Values estimated by a neural network for known or invented materials (not calculations)

Cd2GeAs4 [Pnma], interstitial Ni by an ML model of the study of a defect (r2SCAN, against HSE06's band edges) (remark: further charges may be stable) => defect's formation energy in mid-gap, under the growth that favours it 1.38 eV
ZnHg2S3 [Fdd2], (100) surface, from the bulk band edges by ML-r2SCAN => ionization potential 5.85 eV
amorphous Sb16As10Zn62Se12 by an ML model of a learned potential => density 4.87 g/cm³
silicon tantalum oxynitride glass (Ta/(Si+Ta) = 0.22, N/(N+O) = 0.13) by an ML model of a learned potential => density 3.45 g/cm³